Compound & Space group & Theory & Result \\
\hline
Li₁₂Ga₃Si₄ & I4̄3d, No. 220 & ML-r²SCAN, from the Fermi surface & directionally averaged Drude plasma energy 2.66 eV \\
Y₂Au₅ & Ibam, No. 72 & ML-r²SCAN & plasma frequency 3.99 eV \\
Pu₆Pd₂Ge & Immm, No. 71 & ML-r²SCAN & plasma frequency 1.37 eV \\
Ti₄Ni₅Cu & P4/mmm, No. 123 & ML-r²SCAN & plasma frequency 4.01 eV \\
La6ZnSe3S2 & C2/m & ML-r²SCAN+rVV10 & plasma frequency 2.78 eV \\
HfTiMoFe & R3̄, No. 148 & ML-r²SCAN & plasma frequency 3.54 eV \\
La₂Ce₅P₃Ru₃O₇ & P4/nmm, No. 129 & ML-r²SCAN & plasma frequency 1.64 eV \\
Nb₂CrFe & Fm3̄m, No. 225 & ML-r²SCAN & plasma frequency 4.44 eV \\
CaHfO & P3̄m1, No. 164 & ML-r²SCAN+U & plasma frequency 2.23 eV \\
Mg₅AlBiAu₅ & I4/mmm, No. 139 & ML-r²SCAN & plasma frequency 6.30 eV \\
SrZnIn & P6̄m2, No. 187 & ML-r²SCAN & plasma frequency 4.68 eV \\
Ti₁₀AlGaRh₂Au₂ & P3, No. 143 & ML-r²SCAN, from the Fermi surface & directionally averaged Drude plasma energy 1.93 eV \\
BaIrPd₂Ga₄ & R3, No. 146 & ML-r²SCAN & plasma frequency 3.49 eV \\
YbLu2O4 & P2/m & ML-r²SCAN+rVV10 & plasma frequency 0.86 eV \\
Mg19In2Ir4Ru2 & I-42m & ML-r²SCAN & plasma frequency 2.79 eV \\
Mn₂Ni₉Te & P4/mmm, No. 123 & ML-r²SCAN & plasma frequency 3.83 eV \\
Ba₈In & I4/mmm, No. 139 & ML-r²SCAN & plasma frequency 1.58 eV \\
La₂Ir₃PdGa₄ & P4̄m2, No. 115 & ML-r²SCAN & plasma frequency 3.83 eV \\
CaZn4In6 & I-42m & ML-r²SCAN & plasma frequency 4.94 eV \\
Hf6Ta3Fe2Ru & I-4 & ML-r²SCAN & plasma frequency 2.49 eV \\
LaUIr6 & P1 & ML-r²SCAN & plasma frequency 2.36 eV \\
Yb₂NiB₄ & Ibam, No. 72 & ML-r²SCAN & plasma frequency 1.91 eV \\
NiPd₃N & Pm3̄m, No. 221 & ML-r²SCAN & plasma frequency 3.49 eV \\
Zn2Y2Ag & I4/mmm & ML-r²SCAN & plasma frequency 4.22 eV \\
CaAl₂GeP & R3̄m, No. 166 & ML-r²SCAN & plasma frequency 2.51 eV \\
ScIrAuMg & Cm, No. 8 & ML-r²SCAN & plasma frequency 5.03 eV \\
Ca₂Rh₄SnSb₃ & P4̄m2, No. 115 & ML-r²SCAN & plasma frequency 3.78 eV \\
Sr₂CaPd₄Ga₃ & P4̄m2, No. 115 & ML-r²SCAN & plasma frequency 4.02 eV \\
Gd3Al8ZnSiMo4 & Pnma & ML-r²SCAN & plasma frequency 2.17 eV \\
Th₂Cr₄Zn₃C₃ & C2/c, No. 15 & ML-r²SCAN & plasma frequency 1.30 eV \\
Mn2CuAl & Fm-3m & ML-r²SCAN & plasma frequency 4.76 eV \\
Ga₆GeTe₂ & P6̄2m, No. 189 & ML-r²SCAN & plasma frequency 4.21 eV \\